# Estimates from a network trained on simulations for possibly hypothetical materials

| Compound | Space group | Method | Birefringence |
|---|---|---|---|
| YTaO4 | I41/a | ML-HSE06 hybrid DFT | 0.062 |
| monoclinic SnMnMgLaO$_{6}$ | Pc | ML-HSE06 hybrid DFT | 0.127 |
| cubic LaB$_{3}$H$_{12}$ | Fm$\bar{3}$c | ML-HSE06 hybrid DFT | 0.000 |
| trigonal Pb$_{2}$SeBr$_{2}$ | P$\bar{3}$m1 | ML-HSE06 hybrid DFT | 0.325 |
| orthorhombic SrV$_{2}$O$_{9}$As$_{2}$ | Pnma | ML-r2SCAN+U and HSE06 | 0.116 |
| tetragonal lithium hexafluorogermanate | P4$_{2}$/mnm | ML-r2SCAN meta-GGA | 0.014 |
| monoclinic ScYP$_{2}$O$_{8}$ | P2$_{1}$/m | ML-HSE06 hybrid DFT | 0.063 |
| monoclinic RhNaTeO$_{5}$ | C2/c | ML-r2SCANh, of the electrons alone, at long wavelengths | 0.265 |
| monoclinic MgF$_{3}$ | C2/c | ML-HSE06 hybrid DFT | 0.324 |
| triclinic Ir$_{2}$NbTaSr$_{4}$O$_{12}$ | P1 | ML-r2SCAN meta-GGA | 0.038 |
| monoclinic LiBS$_{2}$O$_{8}$ | P2/c | ML-HSE06 hybrid DFT | 0.041 |
| tetragonal Ca$_{4}$Li$_{8}$Se$_{3}$SO$_{20}$ | P4/nmm | ML-r2SCAN meta-GGA | 0.015 |